Predictions of a model fitted to DFT for known or invented materials (not first-principles results)

compound & method & remark & conduction band offset (GaP$_{0.3125}$Sb$_{0.6875}$ relative to Al$_{0.9375}$Ga$_{0.0625}$As$_{0.125}$P$_{0.875}$) [eV] \\
\hline
junction between Al$_{0.9375}$Ga$_{0.0625}$As$_{0.125}$P$_{0.875}$ and GaSb$_{0.6875}$P$_{0.3125}$ on a (001) GaAs substrate & ML-HSE06 with spin–orbit coupling & this method failed a lab check & 0.48 \\